Estimated by a model fitted to DFT

compound  method  remark  work of separation W<sub>sep</sub> [J/m²]
P63/mmc Mg(10-11) on I4/mmm K2MgH4(001)  ML-estimated r2SCAN+rVV10  this method failed a lab check: work of separation  0.32
Cmcm LaRh(010) on P63/mmc Ru2B3(10-12)  ML-estimated r2SCAN+rVV10  -  2.95
FeB-type TiB(210) on tetragonal BaAl<sub>2</sub>Te<sub>4</sub>(100)  ML-estimated r2SCAN+rVV10  this method failed a lab check: work of separation  1.09
P-6m2 TaN(11-20) on P63/mmc Be(0001)  ML-estimated r2SCAN+rVV10  -  3.2
Pm-3m Ti3InN(110) on Fm-3m AcH2(110)  ML-estimated r2SCAN+rVV10  -  2.32
Na(110) on a Sn-terminated 211 MAX-type Ti<sub>2</sub>SnC(0001) substrate  ML-estimated r2SCAN+rVV10  this method has passed no lab check, and failed one on pairs that react  1.4
cubic MgAl<sub>2</sub>O<sub>4</sub>(100) on orthorhombic SiSe<sub>2</sub>(110)  ML-estimated r2SCAN+rVV10  -  0.39
tetragonal Ag<sub>2</sub>BaGeS<sub>4</sub>(001) on orthorhombic inverse perovskite Sr<sub>3</sub>SiO(010)  ML-estimated r2SCAN+rVV10  -  1.54
monoclinic Ni<sub>3</sub>Sn<sub>4</sub>(001) on hexagonal NiSb(10-11)  ML-estimated r2SCAN+rVV10  -  2.96
tetragonal Rb<sub>2</sub>HgO<sub>2</sub>(101) on rhombohedral Ca<sub>2</sub>PI(0001)  ML-estimated r2SCAN+rVV10  -  0.17
body-centered cubic Na(110) on orthorhombic SrN<sub>6</sub>(001)  ML-estimated r2SCAN+rVV10  this method failed a lab check: work of separation  0.44
cubic ScPt<sub>3</sub>(111) on cubic SiC<sub>2</sub>N<sub>4</sub>(111)  ML-estimated r2SCAN+rVV10  this method failed a lab check: work of separation  1.55
hexagonal Zr<sub>5</sub>Ge<sub>3</sub>(0001) on SnSe(100) [Pnma]  ML-estimated r2SCAN+rVV10  this method failed a lab check: work of separation  2.16
cubic ZrRh<sub>3</sub>(100) on cubic TiPtGe(110)  ML-estimated r2SCAN+rVV10  this method failed a lab check: work of separation  4.27
orthorhombic SiSe<sub>2</sub>(010) on orthorhombic Zn<sub>2</sub>SnO<sub>4</sub>(001) [spinel (100)]  ML-estimated r2SCAN+rVV10  -  0.43
trigonal SrMg<sub>2</sub>Sb<sub>2</sub>(0001) on orthorhombic FeP<sub>2</sub>(101)  ML-estimated r2SCAN+rVV10  -  1.26
cubic TbHg(100) on orthorhombic SrSn(010)  ML-estimated r2SCAN+rVV10  -  1.29
Pmmn Cu3Sn(021) on I4/mmm Pa(110)  ML-estimated r2SCAN+rVV10  -  3.08
cubic MgAg(100) on monoclinic Ba<sub>3</sub>P<sub>14</sub>(010)  ML-estimated r2SCAN+rVV10  this method failed a lab check: work of separation  0.72
fcc Cu(100) on hexagonal MoP(10-10)  ML-estimated r2SCAN+rVV10  -  3.04
cubic Cs<sub>2</sub>GeF<sub>6</sub>(111) on cubic ThO<sub>2</sub>(111)  ML-estimated r2SCAN+rVV10  -  0.19
PuBr3-type DyCl<sub>3</sub>(001) on tetragonal LaCuOS(102)  ML-estimated r2SCAN+rVV10  -  0.58
cubic Y<sub>2</sub>O<sub>3</sub>(110) on orthorhombic Gd<sub>3</sub>GaO<sub>6</sub>(110)  ML-estimated r2SCAN+rVV10  -  1.8
cubic YP(100) on tetragonal LaOF(100)  ML-estimated r2SCAN+rVV10  this method failed a lab check: work of separation  1.22